Values estimated by a neural network for materials that may not exist:

zirconium molybdenum boride (Zr₂MoB₆) (space group P6/mmm), (112̄1) surface by ML-DFT-r2SCAN => surface energy 2.21 J m⁻²
Pbca PdS₂ (001)/Pnma SrZrO₃ (010) interface by ML-r2SCAN+rVV10 (remark: this method failed a lab check) => work of separation per unit area 0.62 J m⁻²
zinc beryllium selenide (Zn₃BeSe₄) (space group I4̄2m), zinc diffusion via vacancies, ion charge: 2, path: the easiest by ML-HSE06 on a learned potential's paths => E_mig 1.10 eV
Al₃Cu₁₀SbPd (space group Cmmm) by ML-DFT-r2SCAN => G-modulus 46.2 GPa